These calculated values have been blurred a little, so none is exact

- ZnTe, Si(i) in charge state 0, zinc-blende: approximate r2SCAN diffusion barrier (in all three dimensions) 0.59 eV
- GaAs (space group F-43m), 0 state of W_int, zinc-blende: approximate r2SCAN (remark: At the highest saddle the closed shell isn't the lowest electronic state; If the spin changes on the way, to 2 unpaired electrons, the barrier in r2SCAN in the smaller cell could be as low as 1.54 eV) diffusion barrier (in all three dimensions) 1.96 eV
- BeO (space group P63mc), nitrogen migration by the interstitial mechanism, wurtzite, charge -3: approximate r2SCAN migration barrier (in all three dimensions) 3.06 eV
- ZnO (space group P63mc), mobile interstitial C with charge +4, wurtzite: approximate r2SCAN migration barrier (within the (0 0 1) plane) 1.59 eV
- SiC (space group P63mc), vacancy-mediated P diffusion, 4H, on Si's site, paired with a vacancy of Si, charge +1: approximate HSE06 (remark: The program warned of excitonic_instability at the lowest form or on the highest hop, so an electronic state may not be the lowest; At the highest saddle the closed shell isn't the lowest electronic state; If the spin changes on the way, to 2 unpaired electrons, the barrier in r2SCAN could be as low as 5.53 eV; If the spin changes on the way, to 2 unpaired electrons, the barrier in HSE06 could be as low as 6.24 eV) migration enthalpy (within the (0 0 1) plane) 6.38 eV
- rhombohedral LaAlO3, Zr interstitial, q = +4: approximate r2SCAN (remark: In r2SCAN a form with the displaced host atom further from the guest, or the host further rearranged, lies up to 0.5 eV below the lowest compact form) migration barrier (in all three dimensions) 2.82 eV
- HfZrO4, Cu_i in charge state +1, ordered ferroelectric: approximate HSE06 migration barrier (along [1 0 0]) 1.41 eV
- YF3 (space group Pnma), Ni_int(0), orthorhombic: approximate r2SCAN migration barrier (along [0 1 0]) 1.09 eV
- SnO2, Cu(i)(+1), rutile: approximate r2SCAN migration barrier (along [0 0 1]) 0.35 eV
- BAs, interstitially diffusing Sn with charge 0, zinc-blende: approximate r2SCAN diffusion barrier (in all three dimensions) 2.75 eV
- SrTiO3, Co(i) in charge state +2, tetragonal, unpaired electrons: 1: approximate HSE06 (remark: The search reached its limit of time before it had tried every likely hop, so a lower path is likelier than usual; If the spin changes on the way, to 3 unpaired electrons, the barrier in r2SCAN could be as low as 1.56 eV; If the spin changes on the way, to 3 unpaired electrons, the barrier in HSE06 could be as low as 1.48 eV) kinetic barrier to long-range diffusion (in all three dimensions) 1.54 eV
- SiO2 (space group P3221), hafnium migration by the interstitial mechanism, α-quartz, charge +4: approximate r2SCAN (remark: r2SCAN's barrier changed by +0.37 eV from the smaller supercell to the larger, so it may not be converged in the cell's size) hopping barrier for long-range diffusion (along [0 0 1]) 1.1 eV
- zinc-blende AlAs, mobile interstitial Co with charge +1, unpaired electrons: 2: approximate r2SCAN migration enthalpy (in all three dimensions) 0.36 eV
- InP (space group F-43m), vacancy-mediated Fe diffusion, zinc-blende, on In's site, paired with a vacancy of In, charge -3, unpaired electrons: 5: approximate HSE06 rate-limiting migration barrier (in all three dimensions) 1.93 eV
- La2O3, -2 state of S_int, hexagonal: approximate r2SCAN (remark: In r2SCAN a form with the displaced host atom further from the guest, or the host further rearranged, lies up to 1.2 eV below the lowest compact form; The lowest form's or the saddle's largest moves, in the smaller cell and then in HSE06, add up to over 0.8 Å, so HSE06's value is less sure) diffusion barrier (within the (0 0 1) plane) 0.78 eV
- MgO (space group Fm-3m), vacancy-assisted Ca on Mg sites (with V_Mg) carrying total charge -2, rock-salt: approximate HSE06 migration enthalpy (in all three dimensions) 2.1 eV
- Cu2O (space group Pn-3m), diffusing Ca interstitials, q = +2, cuprite: approximate HSE06 migration barrier (in all three dimensions) 0.02 eV
- anatase TiO2, Pd interstitial in the +2 charge state: approximate r2SCAN activation energy for migration (in all three dimensions) 1.05 eV
- Si (space group Fd-3m), Zn atom at an interstitial site in the 0 charge state, diamond-cubic: approximate HSE06 energy barrier for diffusion (excluding formation) (in all three dimensions) 0.97 eV
- β-Ga2O3, +3 state of P interstitial: approximate r2SCAN long-range migration barrier (along [0 1 0]) 1.93 eV
- ZrO2 (space group P42/nmc), interstitial Cl atoms [+1], tetragonal: approximate r2SCAN (remark: r2SCAN's barrier changed by -1.27 eV from the smaller supercell to the larger, so it may not be converged in the cell's size; With this defect the whole of the smaller supercell can distort from the tetragonal structure, and fall in r2SCAN by 1.2 eV) kinetic barrier to long-range diffusion (within the (0 0 1) plane) 0.91 eV
- Y3Al5O12 (space group Ia-3d), La_i, q = +3, garnet: approximate HSE06 (remark: r2SCAN's barrier changed by -0.34 eV from the smaller supercell to the larger, so it may not be converged in the cell's size; In r2SCAN a form with the displaced host atom further from the guest, or the host further rearranged, lies up to 0.4 eV below the lowest compact form) energy barrier for diffusion (excluding formation) (in all three dimensions) 1.8 eV
- In2O3, Na in interstitial configuration in the +1 charge state, bixbyite: approximate r2SCAN energy barrier for diffusion (excluding formation) (in all three dimensions) 0.71 eV
- Si2N2O, Fe atom at an interstitial site in the +2 charge state, orthorhombic, unpaired electrons: 4: approximate r2SCAN energy barrier for diffusion (excluding formation) (along [0 0 1]) 0.94 eV
- NiSi, Zr_Ni + V_Ni complex, orthorhombic: approximate r2SCAN migration barrier (along [0 1 0]) 2.61 eV
- MoS2 (space group P63/mmc), diffusing O interstitials in charge state 0, bulk 2H: approximate HSE06 diffusion barrier (within the (0 0 1) plane) 1.5 eV
- BN (space group F-43m), Li migration by the interstitial mechanism, zinc-blende, charge +1: approximate r2SCAN kinetic barrier to long-range diffusion (in all three dimensions) 1.81 eV
- SiGe (space group F-43m), magnesium migration by the interstitial mechanism, ordered zinc-blende, charge +2: approximate r2SCAN diffusion barrier (in all three dimensions) 1.22 eV
- bixbyite Y2O3, Ru_int^+2: approximate r2SCAN (remark: At the highest saddle the closed shell isn't the lowest electronic state; If the spin changes on the way, to 2 unpaired electrons, the barrier in r2SCAN could be as low as 3.00 eV; If the spin changes on the way, to 2 unpaired electrons, the barrier in HSE06 could be as low as 3.08 eV; If the spin changes on the way, to 4 unpaired electrons, the barrier in r2SCAN in the smaller cell could be as low as 3.35 eV) hopping barrier for long-range diffusion (in all three dimensions) 3.33 eV
- HfSiO4 (space group I41/amd), Zr migration by the interstitial mechanism, zircon-type, charge +2: approximate r2SCAN kinetic barrier to long-range diffusion (along [0 0 1]) 0.48 eV
- Si3N4, interstitially diffusing Mn [+2], β-phase, unpaired electrons: 5: approximate r2SCAN energy barrier for diffusion (excluding formation) (along [0 0 1]) 0.53 eV
- fcc Ir, F_int: approximate r2SCAN activation energy for migration (in all three dimensions) 1.85 eV